Estimated by a model fitted to DFT

ML-estimated r²SCAN+rVV10 run on P6_222 NbSi2 (0001)/R-3m PdCoO2 (0001) finished: work per unit area to separate the interface into two free surfaces = 5.6 J/m^2